Estimates, from a fitted model

For each compound: ML-estimated band gap [eV]; ML-estimated polycrystalline bulk modulus [GPa]; ML-estimated melting temperature [kelvin]; ML-estimated Debye temperature Θ_D [K]
BDyO2S: 4.0 69 1502 290
Pb0.4Ba0.6Se: 1.5 37 1410 180
CaH3K: 5.1 26 1029 430
CsGd2K3Te5: 2.0 20 1300 150
BrNbO: 1.4 40 1392 240
AlZrSb2S8: 1.8 30 1059 250
Ag3RbS4Zr: 2.2 28 1148 170
Fe0.4Rh0.6Si2: 0.55 170 1486 530
Sr3MgSe4: 3.5 48 1887 260
NaLa0.95Bi0.05C2S6: 2.8 30 958 240
As2Se5: 1.8 14 512 160
Cu0.5GePb1.75S3.84Se0.16: 1.6 39 1036 210
YZn2CN: 1.4 140 1681 500
Ba2Bi4Ca2O10: 3.0 46 1409 250
Ba7Cl2H12: 3.6 31 1159 250
CdGeSe4Sr: 2.5 35 1166 200
Li4.3Fe0.7TeO6: 2.8 100 1286 570
NiZnTe2 (space group F-43m): 0.46 48 1089 200
BaDyNaSe3 (space group Cmcm, No. 63): 2.7 40 1594 220
In1.05Cu0.47Se2.53: 1.0 37 1025 190
Cu2ZnSn0.8Si0.2S4: 1.7 76 1285 320
AgRbSe4Tb2: 1.8 47 1483 200
Ag2.7K0.3SBr: 1.2 40 929 150
Hg0.999Yb0.001ClI (space group Pnma): 3.1 14 521 100